Properties predicted by machine learning for known or invented materials (not first-principles results).

Within ML-DFT-r2SCAN, triclinic BaSc2As4O14 (P-1) is found to have a reflectance below the gap of 0.07.

Within ML-DFT-r2SCAN, trigonal Pr2O2CN2 (P-3m1) is found to have a reflectance below the gap of 0.11.

Within ML-DFT-HSE06, triclinic V14K2Cl15O23F6 (P1) is found to have a reflectance below the gap of 0.09.

monoclinic Sr3Cu3P4O16 (P21/c) was studied in ML-r²SCAN and HSE06, where its reflectance below the gap equals 0.067.